According to ML-r2SCAN+rVV10, Mo4TlNb (Cmcm, no. 63) has a mean atomic volume of 17.4 Å³ per atom.

At the ML-r2SCAN level, MgZrCo2Sb2 (I-42d) shows a longitudinal piezoelectric d constant maximised over direction of 1.9 pC/N.